Task: estimate the ML-r2SCAN with HSE06's shift result for amorphous In$_{72}$Se$_{28}$ (at.%) (remark: a learned potential made the glass; this method failed a lab check).
Answer: predicted optical gap E$_{opt}$ from Tauc extrapolation 0.49 eV

Q: What does ML-r2SCAN with HSE06's shift give for amorphous Hf85Al15 oxynitride with 47% N (remark: a learned potential made the glass; this method failed a lab check)?
A: The predicted optical gap E$_{opt}$ from Tauc extrapolation is 3.37 eV.

Task: estimate the ML-r2SCAN with HSE06's shift result for amorphous Si51Al34Na11P4 oxide (remark: a learned potential made the glass; this method failed a lab check).
Answer: predicted optical gap E$_{opt}$ from Tauc extrapolation 6.53 eV

Task: estimate the ML-r2SCAN with HSE06's shift result for amorphous Ga$_{12}$Te$_{54}$Se$_{34}$ (at.%) (remark: a learned potential made the glass; this method failed a lab check).
Answer: predicted optical gap E$_{opt}$ from Tauc extrapolation 0.69 eV

Task: estimate the ML-r2SCAN with HSE06's shift result for amorphous Ge$_{15}$Sb$_{57}$Te$_{10}$Se$_{18}$ (at.%) (remark: a learned potential made the glass; this method failed a lab check).
Answer: predicted optical gap E$_{opt}$ from Tauc extrapolation 0.27 eV

Q: What does ML-r2SCAN with HSE06's shift give for amorphous (HfO$_{2}$)$_{0.589}$(SiO$_{2}$)$_{0.264}$(ZrO$_{2}$)$_{0.132}$(Al$_{2}$O$_{3}$)$_{0.015}$ (remark: a learned potential made the glass; this method failed a lab check)?
A: The predicted optical gap E$_{opt}$ from Tauc extrapolation is 5.57 eV.

Q: What does ML-r2SCAN with HSE06's shift give for amorphous (SiO$_{2}$)$_{0.876}$(Ga$_{2}$O$_{3}$)$_{0.124}$ (remark: a learned potential made the glass; this method failed a lab check)?
A: The predicted optical gap E$_{opt}$ from Tauc extrapolation is 5.41 eV.

Q: What does ML-r2SCAN with HSE06's shift give for amorphous Si$_{0.58}$Y$_{0.37}$B$_{0.05}$O$_{0.99}$N$_{0.53}$ (remark: a learned potential made the glass; this method failed a lab check)?
A: The predicted optical gap E$_{opt}$ from Tauc extrapolation is 4.75 eV.